crystal & theory & remark & ΔEc (AlNdO3 minus GaN) [eV] \\
\hline
amorphous AlNdO3/GaN heterojunction & ML-r²SCAN with hybrid band edges & a learned potential made the glass; this method failed a lab check; 4f levels left out & 1.9 \\